Machine-learning estimates for possibly hypothetical materials (not calculations).

Formula & Symmetry & Theory & Shear modulus [GPa] \\
\hline
IrNi3Si2 & P4332 & ML-r2SCAN & 74 \\